- Tc₃Nb/amorphous Al₂O₃ interface: ML-r²SCAN (remark: a learned potential made the glass; this method failed a lab check) effective work function (EWF) 4.11 eV
- monoclinic VSr₂N₃ (No. 15): ML-DD-RSH-CAM predicted VBM–CBM gap 3.01 eV
- film of cubic Pt(110) on rhombohedral Sb₂Te₂Se(0001): ML-r2SCAN+rVV10 with HSE06 band edges (remark: this method failed a lab check) electron Schottky barrier -0.05 eV
- Rh₃Be/amorphous SiO₂ interface: ML-r²SCAN (remark: a learned potential made the glass) unrelaxed work of adhesion 0.90 J m-2
- monoclinic TaScO₃S (011) (No. 14): ML-r2SCAN+rVV10 E_vac − E_VBM 6.56 eV
- tetragonal FeRh₂Co (No. 123): ML-r²SCAN plasma frequency ωp 5.51 eV
- triclinic ZnMg₁₁Si₁₂Sb₂₄ (No. 1): ML-r2SCANh ΔEf -0.14 eV atom⁻¹
- Al(111) bonded to Si₂N₂O(010): ML-r2SCAN+rVV10 (remark: this method failed a lab check) interfacial cleavage energy 1.92 J m-2
- triclinic CuCeNa₂F₈ (No. 2): ML-r²SCAN ΔEf -3.16 eV atom⁻¹
- trigonal CrVGeC (011̄1) (No. 164): an ML model of the study of adsorption in HSE06 (starting from r2SCAN's structures) OH adsorption energy (HSE06) -0.70 eV
- NaC6H3O5N2·H2O (C2): ML-HSE06 predicted VBM–CBM gap 3.06 eV
- trigonal HfS₂(0001)/monoclinic ScAl₃N₄(010) [wurtzite (11-20)] heterojunction: ML-r2SCAN+rVV10 with HSE06 band edges VBO (HfS₂ − ScAl₃N₄) -0.42 eV
- a-Ta₀.₆₁Ti₀.₂₆Al₀.₁₃O₂.₂₄: ML-r2SCAN+rVV10 (remark: a learned potential made the glass) volumetric mass density 6.37 g/cm^3
- orthorhombic Ca₃Te₂S (No. 71): ML-HSE06 predicted VBM–CBM gap 2.23 eV
- In₀.₆₂₅Al₀.₀₆₂₅Ga₀.₃₁₂₅P/InAs₀.₃₁₂₅P₀.₆₈₇₅, coherently strained to (001)-oriented InAs₀.₈₁₂₅Sb₀.₁₈₇₅: ML-HSE06 + spin-orbit coupling (remark: this method failed a lab check) CBO (InAs₀.₃₁₂₅P₀.₆₈₇₅ − In₀.₆₂₅Al₀.₀₆₂₅Ga₀.₃₁₂₅P) -0.15 eV
- InZrF7 (P21/c): ML-HSE06 ε_inf 2.29
- orthorhombic Be₂MgS₃ (110) (No. 36), from the bulk band edges: ML-r²SCAN E_vac − E_VBM 6.67 eV
- rhombohedral Cr₂SeS₂ (No. 166): ML-r2SCAN and r2SCAN+rVV10 ε_inf 10.9
- Si2B2O7 (P21/c): ML-r²SCAN ΔEf -2.71 eV atom⁻¹
- rhombohedral TaNaN₂ (No. 146): ML-r²SCAN rigidity modulus 24.2 GPa
- tetragonal ZnY₂O₂ (No. 139), v(O) migration, path: the easiest: ML-r2SCAN on a learned potential's paths migration barrier Em 1.29 eV
- Ir₃Ni/amorphous HfO₂ interface: ML-r²SCAN (remark: a learned potential made the glass) unrelaxed work of adhesion 1.93 J m-2
- monoclinic Pd₂CaSr₃ (001) (No. 12): ML-r2SCAN+rVV10 work function Φ 2.67 eV
- cubic Sn₄AuPd₃Zr₄ (No. 215): ML-r²SCAN rigidity modulus 52 GPa